Estimates for ideal, clean interfaces

HfSi$_2$(010)/HfC(100)
functional: ML-predicted r2SCAN+rVV10
work of separation per unit area: 2.44 J m⁻²

Al(100)/Mn$_2$Au(110)
functional: ML-predicted r2SCAN+rVV10
work of separation per unit area: 2.69 J m⁻²

GaAs(110)/PbClF(001)
functional: ML-predicted r2SCAN+rVV10
work of separation per unit area: 0.21 J m⁻²

Pm-3m HoTl(100) on P63/mmc Ru(10-10)
functional: ML-predicted r2SCAN+rVV10
work of separation per unit area: 4.15 J m⁻²

CuAl$_2$(211)/AuI(001)
functional: ML-predicted r2SCAN+rVV10
remark: this method failed a lab check: work of separation
work of separation per unit area: 0.44 J m⁻²

Yb(111)/Zr$_5$Si$_3$(10$\bar{1}$0)
functional: ML-predicted r2SCAN+rVV10
work of separation per unit area: 2.22 J m⁻²

I41/amd Mo2N(101) on Pnnm Pd2B(101)
functional: ML-predicted r2SCAN+rVV10
work of separation per unit area: 4.18 J m⁻²

TiSi$_2$(010) [Cmcm]/GaF$_3$(01$\bar{1}$2)
functional: ML-predicted r2SCAN+rVV10
remark: this method failed a lab check: work of separation
work of separation per unit area: 1.54 J m⁻²